At the ML-r²SCAN+rVV10 level, non-crystalline GeSbSe (atomic ratio Ge:Sb:Se = 48:9:43) (remark: a learned potential made the glass) shows a Young's modulus of 34.2 GPa. At the ML-HSE level, a fluorine monovacancy (V_F) in orthorhombic Ba3ZrSnF14 [Cmcm, no. 63] (remark: further charges may be stable) shows a transition level above valence band (0/-1) of 6.53 eV. At the ML-r²SCAN level, the (311) surface of RhIrZnAl [F-43m] shows a work function of 4.52 eV. At the ML-HSE level, orthorhombic KIn4Br5 [Immm, no. 71] shows an estimated band gap of 2.04 eV. At the ML-r²SCAN level, rhombohedral Mg3InLaO6 [R3m, no. 160] shows a hole mass of 2.76 m_e. At the ML model of a dielectric-dependent hybrid with spin–orbit coupling level, the junction between SrSn0.75Zr0.25O3 and LaScO3 on LaGa0.25Sc0.75O3(001) (remark: this method failed a lab check) shows a hole barrier from the first layer into the second of -0.65 eV. At the ML-r²SCAN+rVV10 with HSE06 band edges level, trigonal Sb2Te(0001)/tetragonal Ga2AsP(001) [zincblende (100)] (remark: this method failed a lab check) shows an electron barrier of 1.46 eV. According to ML-r²SCAN, triclinic Pd3MoO6 [P-1, no. 2] has an estimated band gap of 0.00 eV.